Predictions of a model fitted to DFT for materials that may not exist (not calculations):

compound & space group & case & functional & remark & result \\
\hline
TlAgPb2I6 & R3, #146 & - & ML-r2SCAN with spin–orbit coupling & - & spin-splitting energy ΔE (VB) 42.06 meV \\
NdLiS2 & P2_1/c, #14 & Zr(Nd) center, growth conditions most conducive to defect formation & ML-r2SCAN with HSE06 band edges & further charges may be stable & formation energy at the VBM for charge state -1 3.87 eV \\
Ca2ScFe3 & Cmmm & - & ML-r2SCAN & - & max. plasma freq. 3.19 eV \\
Na15YGe7 & P-62m & - & ML-r2SCAN & - & reflectance (λ = 550 nm) 43.8 % \\
Pt2Si(100)/Ca(111) interface & - & - & ML-r2SCAN+rVV10 & - & interface spacing 1.98 Å \\
MgRhAs & P-62m, #189 & - & ML-r2SCAN & - & smallest principal value of unscreened ħω_p 1.71 eV \\
Ca3Co2Ge4 & C2/m, #12 & - & ML-r2SCAN & - & reflectance (λ = 450 nm) 43.4 % \\
NaGaCuS2O10 & C2/c & - & ML-r2SCAN with spin–orbit coupling & - & conduction-band spin splitting 0.0 meV \\
Co2W3AuC & P-3, #147 & - & ML-PBEsol & - & largest local moment 0.95 Bohr magnetons \\
ThFeCu2Ge4 & P4/mmm, #123 & - & ML-r2SCAN & - & V/N 16.6 Å³/atom \\
SrSm2Te4 & C2, #5 & - & ML-r2SCAN+rVV10 shifted to the HSE06 gap & - & ideal PCE at 0.5 μm absorber thickness (direct transitions only) 15.7 % \\
HfPd2Ag & P4/mmm, #123 & - & ML-r2SCAN & - & CIELAB lightness L* 73.6 \\
AuGaAl & P4_2/mmc, #131 & - & ML-r2SCAN & - & magnetic moment per atom 0.000 μB per atom \\
SrZnF4 & Cmc2_1, #36 & - & ML-r2SCAN+U and HSE06 & - & energy-harvesting figure of merit FOM_max 11.88 GPa \\
FrH & Fm-3m & - & ML-r2SCAN & - & r2SCAN E_g w/o SOC 2.36 eV \\
NaEu2Si4O10F & P2_1/c, #14 & - & ML-r2SCAN+U & - & magnetic transition temperature from mean-field theory (MFT) 3.9 K \\
Ca2Al2NiIr & Fmmm, #69 & - & ML-r2SCAN & - & ε″ (interband, 0.5 eV) 59 \\
Mg2ZrTiGe12 & Pm, #6 & - & ML-r2SCAN & - & ρλ figure of merit along the worst transport axis 65 ×10⁻¹⁶ Ω m² \\
La21Fe8C12Cu7 & Fm-3m & - & ML-r2SCAN & - & elastic tensor component C12 40 GPa \\
YbNi5Zn6 & P4_2/ncm, #138 & - & ML-r2SCAN & - & μ_0M 0.024 T \\
BaNi2F6 & P-31m, #162 & - & ML-r2SCAN+U & - & band gap pressure coefficient 5 meV/GPa \\
Y3Zn6In9TcO26 & P6_3/mcm, #193 & - & ML-HSE06 & - & V/N 13.0 Å³/atom \\
Ba2PdZn3Ni4 & P-4m2 & - & ML-r2SCAN & - & ε″ (interband, 1.5 eV) 23.1 \\
Fddd InOF(100) on P63/mmc MoTe2(0001) & - & - & ML-r2SCAN+rVV10 with HSE06 band edges & - & band offset CBM(InOF) − CBM(MoTe2) -0.92 eV \\